| Crystal | Symmetry | System | Functional | Result |
|---|---|---|---|---|
| LaFe2V9 | P6/mmm | - | ML-DFT (r2SCAN) | magnitude of the spin polarization at the Fermi level 2 % |
| Na2S (sodium monosulfide) | Fm-3m | (111) facet | ML-r2SCAN+rVV10 | estimated surface band gap 3.0 eV |